crystal & theory & remark & result \\
\hline
InSe(0001) [P6$_{3}$/mmc] on cubic SrMnO$_{3}$(100) & ML-r²SCAN+rVV10 with HSE06 band edges & - & hole barrier from InSe into SrMnO$_{3}$ 1.0 eV \\
cubic MgS(100) on orthorhombic Na$_{2}$PtO$_{2}$(011) & ML-r²SCAN+rVV10 with HSE06 band edges & - & hole barrier from MgS into Na$_{2}$PtO$_{2}$ -0.9 eV \\
L-Mg$_{2}$NF(001) on rhombohedral Al$_{2}$O$_{3}$(01$\bar{1}$2) & ML-r²SCAN+rVV10 with HSE06 band edges & - & hole barrier from Mg$_{2}$NF into Al$_{2}$O$_{3}$ 1.9 eV \\
Pca21 ZrO2(100) on Fm-3m K2Te(111) & ML-r²SCAN+rVV10 with HSE06 band edges & - & hole barrier from ZrO$_{2}$ into K$_{2}$Te -2.9 eV \\
cubic SrCl$_{2}$(110) on cuprite Cu$_{2}$O(110), lattice match 2 & ML-r²SCAN+rVV10 with HSE06 band edges & - & hole barrier from SrCl$_{2}$ into Cu$_{2}$O -3.0 eV \\
orthorhombic CaNb$_{2}$O$_{4}$(100) on orthorhombic SrZrO$_{3}$(001) & ML-r²SCAN+rVV10 with HSE06 band edges & - & hole barrier from CaNb$_{2}$O$_{4}$ into SrZrO$_{3}$ 4.1 eV \\
fluorite ThO$_{2}$(111) on rhombohedral NaInSe$_{2}$(01$\bar{1}$2) & ML-r²SCAN+rVV10 with HSE06 band edges & - & hole barrier from ThO$_{2}$ into NaInSe$_{2}$ -0.8 eV \\
orthorhombic BaBr$_{2}$(001) on rhombohedral NaRhO$_{2}$(10$\bar{1}$4) & ML-r²SCAN+rVV10 with HSE06 band edges & - & hole barrier from BaBr$_{2}$ into NaRhO$_{2}$ -1.7 eV \\
P4/nmm NdOCl(001) on F-43m ZnSe(100) & ML-r²SCAN+rVV10 with HSE06 band edges & 4f levels left out & hole barrier from NdOCl into ZnSe -2.4 eV \\
rhombohedral Bi$_{2}$Se$_{3}$(0001) on γ-Bi$_{2}$MoO$_{6}$(110) & ML-r²SCAN+rVV10 with HSE06 band edges & - & hole barrier from Bi$_{2}$Se$_{3}$ into Bi$_{2}$MoO$_{6}$ 0.9 eV \\
rhombohedral IrF$_{3}$(10$\bar{1}$4) on cubic Ge(110) & ML-r²SCAN+rVV10 with HSE06 band edges & - & hole barrier from IrF$_{3}$ into Ge -0.8 eV \\
orthorhombic Rb$_{2}$Se$_{3}$(010) on rhombohedral SbI$_{3}$(10$\bar{1}$1) & ML-r²SCAN+rVV10 with HSE06 band edges & - & hole barrier from Rb$_{2}$Se$_{3}$ into SbI$_{3}$ 0.8 eV \\
orthorhombic BaCu$_{2}$Se$_{2}$(101) on aragonite-type LaBO$_{3}$(101) & ML-r²SCAN+rVV10 with HSE06 band edges & - & hole barrier from BaCu$_{2}$Se$_{2}$ into LaBO$_{3}$ 3.2 eV \\
hexagonal BN(0001) on cubic SnTe(100) & ML-r²SCAN+rVV10 with HSE06 band edges & - & hole barrier from BN into SnTe -2.7 eV \\
hexagonal InGaO$_{3}$(0001) on orthorhombic Sb$_{2}$S$_{3}$(100) & ML-r²SCAN+rVV10 with HSE06 band edges & - & hole barrier from InGaO$_{3}$ into Sb$_{2}$S$_{3}$ -2.4 eV \\
orthorhombic Si$_{2}$N$_{2}$O(010) on monoclinic AlGa$_{3}$N$_{4}$(010) [wurtzite (11-20)] & ML-r²SCAN+rVV10 with HSE06 band edges & - & hole barrier from Si$_{2}$N$_{2}$O into AlGa$_{3}$N$_{4}$ -0.6 eV \\
4H SiC(10$\bar{1}$0) on delafossite CuCrO$_{2}$(1$\bar{1}$02) & ML-r²SCAN+rVV10 with HSE06 band edges & - & hole barrier from SiC into CuCrO$_{2}$ 0.1 eV \\
cubic ZrO$_{2}$(111) on trigonal La$_{2}$O$_{3}$(0001) & ML-r²SCAN+rVV10 with HSE06 band edges & - & hole barrier from ZrO$_{2}$ into La$_{2}$O$_{3}$ -0.2 eV \\
pyrochlore La$_{2}$Zr$_{2}$O$_{7}$(110) on tetragonal ZrO$_{2}$(001) & ML-r²SCAN+rVV10 with HSE06 band edges & - & hole barrier from La$_{2}$Zr$_{2}$O$_{7}$ into ZrO$_{2}$ 0.7 eV \\
cubic Y$_{3}$Al$_{5}$O$_{12}$(110) on cubic Ca$_{3}$BiN(100), lattice match 2 & ML-r²SCAN+rVV10 with HSE06 band edges & - & hole barrier from Y$_{3}$Al$_{5}$O$_{12}$ into Ca$_{3}$BiN -4.9 eV \\
Pn-3m SiC2N4(110) on Pnma LaInO3(100) & ML-r²SCAN+rVV10 with HSE06 band edges & - & hole barrier from SiC$_{2}$N$_{4}$ into LaInO$_{3}$ 0.1 eV \\
trigonal Ge$_{2}$Sb$_{2}$Te$_{5}$(0001) on tetragonal Ba$_{2}$ZrO$_{4}$(001) & ML-r²SCAN+rVV10 with HSE06 band edges & - & hole barrier from Ge$_{2}$Sb$_{2}$Te$_{5}$ into Ba$_{2}$ZrO$_{4}$ 0.8 eV \\
R-3m LiCoO2(10-14) on Fd-3m Ge(110) & ML-r²SCAN+rVV10 with HSE06 band edges & - & hole barrier from LiCoO$_{2}$ into Ge -2.2 eV \\
rock-salt LuN(100) on fluorite CaF$_{2}$(111) & ML-r²SCAN+rVV10 with HSE06 band edges & - & hole barrier from LuN into CaF$_{2}$ 6.1 eV \\